Estimated by a model fitted to DFT

* P63/mmc Tm (0001) on R-3m NaHoS2 (10-11): ML-predicted r2SCAN+rVV10 (remark: this method failed a lab check: work of separation) work of separation 1.8 J/m²
* Fd-3m Fe3O4(111) on Fm-3m Th(111): ML-predicted r2SCAN+rVV10 work of separation 2.7 J/m²
* P-62m TaN (11-20) on Im-3m K (110): ML-predicted r2SCAN+rVV10 work of separation 1.2 J/m²
* Fm-3m Al (100) on P4/mmm PdHg (101): ML-predicted r2SCAN+rVV10 work of separation 2.5 J/m²
* P4/mmm FePt (101) on P6422 TaSi2 (10-10): ML-predicted r2SCAN+rVV10 work of separation 3.5 J/m²
* Pm-3m CoAl (110) on Fm-3m PtIn2 (111): ML-predicted r2SCAN+rVV10 work of separation 2.2 J/m²
* I-42d ZnSnAs2 (101) on R-3m Al4C3 (0001): ML-predicted r2SCAN+rVV10 work of separation 0.5 J/m²
* Pnma NiSi(001) on P21/c MoO2(100): ML-predicted r2SCAN+rVV10 work of separation 1.9 J/m²
* MgB-terminated MgB2 (10−14) with a Pd (001) overlayer: ML-predicted r2SCAN+rVV10 (remark: this method has passed no lab check, and failed one on pairs that react) work of separation 3.7 J/m²
* P6/mmm TaB2 (10-11) on Pm-3m LuPd (111): ML-predicted r2SCAN+rVV10 work of separation 2.7 J/m²
* Fm-3m LaS (100) on Pnma Sb2S3 (100): ML-predicted r2SCAN+rVV10 (remark: this method failed a lab check: work of separation) work of separation 1.2 J/m²
* Fm-3m NbC (100) on Fm-3m SnTe (100): ML-predicted r2SCAN+rVV10 (remark: this method failed a lab check: work of separation) work of separation 1 J/m²
* Fm-3m Pb (100) on Amm2 KNbO3 (100): ML-predicted r2SCAN+rVV10 (remark: this method failed a lab check: work of separation) work of separation 0.3 J/m²
* I41/a CaMoO4 (112) on P21/c La2SiO5 (100): ML-predicted r2SCAN+rVV10 work of separation 1.2 J/m²
* P4/mmm FePd (101) on P-3c1 Mg4Ta2O9 (0001): ML-predicted r2SCAN+rVV10 (remark: this method failed a lab check: work of separation) work of separation 1 J/m²
* Pnma GeSe (100) on Fm-3m PbSe (111): ML-predicted r2SCAN+rVV10 work of separation 0.4 J/m²